ML-r²SCAN+rVV10 with HSE06 band edges predicts that the La3TaO7(001)/NbFeSb(110) interface has a band offset VBM(La3TaO7) − VBM(NbFeSb) of -2.97 eV.
ML-r²SCAN+rVV10 with HSE06 band edges predicts that the LaRhO3(100)/AlInAs2(112) [zincblende (110)] interface has a band offset VBM(LaRhO3) − VBM(AlInAs2) of -0.92 eV.
ML-r²SCAN+rVV10 with HSE06 band edges gives the TiCoSb(110)/CuInSe2(101) interface, coincidence cell 2 a band offset VBM(TiCoSb) − VBM(CuInSe2) of 0.07 eV.
ML-r²SCAN+rVV10 with HSE06 band edges predicts that the InNbO4(110)/SrCO3(001) interface has a band offset VBM(InNbO4) − VBM(SrCO3) of -0.27 eV.
ML-r²SCAN+rVV10 with HSE06 band edges predicts that the ZnTiO3(0001)/PbSb2O6(10-11) interface has a band offset VBM(ZnTiO3) − VBM(PbSb2O6) of -0.36 eV.
ML-r²SCAN+rVV10 with HSE06 band edges predicts that I-42d SiO2(110) on Pmc21 AlInN2(100) [wurtzite (11-20)] has a band offset VBM(SiO2) − VBM(AlInN2) of -2.75 eV.
ML-r²SCAN+rVV10 with HSE06 band edges gives the RbMnF3(100)/BaSnO3(110) interface, coincidence cell 4 a band offset VBM(RbMnF3) − VBM(BaSnO3) of 0.32 eV.
ML-r²SCAN+rVV10 with HSE06 band edges predicts that Fm-3m SnTe(100) on R-3m TlBiS2(01-12) has a band offset VBM(SnTe) − VBM(TlBiS2) of 1.03 eV.